Properties predicted by machine learning for known or invented materials:

We ran ML-r2SCAN, quasi-harmonic to first order on Si$_{29}$Te [No. 82] and found that its mean linear thermal expansion at 300 K by r2SCAN is 3.9 10⁻⁶/K.
We ran ML-HSE06 hybrid DFT on a-Si–Te–S (19 at.% Si, 33 at.% Te and 48 at.% S) (remark: a learned potential made the glass) and found that its estimated gap without tail states is 2.01 eV.
We ran an ML model of the study of adsorption in HSE06 (starting from r2SCAN+rVV10's structures) on an ordered Ga$_2$Si$_{0.5}$Ge$_{0.5}$S(101) slab [No. 142] and found that its adsorption energy of O by HSE06 is 0.01 eV.
When NaLaMgTeO6 [P21] (temperature: 300) is calculated with ML-r2SCAN meta-GGA, the mean lattice thermal conductivity with one isotope of each element at 300 K by the Boltzmann equation in r2SCAN is 3.3 W/(m K).
When a-Ti$_{0.52}$W$_{0.48}$O$_x$ is calculated with ML-r2SCAN meta-GGA (remark: a learned potential made the glass), the static dielectric constant is 17.2.
When a GaFeCl$_2$O$_{10}$(11$\bar{2}$1) slab [No. 147] (from the bulk band edges) is calculated with ML-r2SCAN+U, the ionization energy is 9.04 eV.
When the GaGeTe(0001)/Au(111) interface, fit 3 is calculated with ML-r2SCAN+rVV10 (remark: this method failed a lab check), the work of separation is 0.73 J/m².
When a-Ge–Te–Se (19 at.% Ge, 22 at.% Te and 59 at.% Se) is calculated with ML-r2SCAN+rVV10 (remark: a learned potential made the glass), the density is 4.57 g/cm³.